{"formula": "AgSb5S8", "sg": "Pc", "xc": "ML-r2SCAN+rVV10 shifted to the HSE06 gap", "predicted onset above band gap [eV]": 0.194}
{"formula": "Ba2RhPd3Bi4", "sg": "P-4m2", "xc": "ML-r2SCAN+rVV10", "absorption of a small sphere in water (700 to 1350 nm) [μm²/μm³]": 7.52}